monoclinic C₂H₃O₇PU in P2₁/c, #14, at 300 K by ML-r2SCAN meta-GGA → lattice contribution to thermal conductivity in the isotopically pure limit 1.6 W/(m K)
amorphous Ge61Al31La8 oxynitride with 39% N by ML-r2SCAN meta-GGA (remark: a learned potential made the glass) → formation energy -1.9 eV atom⁻¹